Q: What does ML-DFT (r2SCAN) give for GaLuNi (Pnma, no. 62)?
A: The resistivity at 300 K is 35.2 μΩ cm.

Q: What does ML-r2SCAN+rVV10 give for Ta2O5-Al2O3-ZrO2 glass (17.6 mol% Al2O3 and 14.8 mol% ZrO2, balance Ta2O5) (remark: a learned potential made the glass)?
A: The Young's modulus is 97 GPa.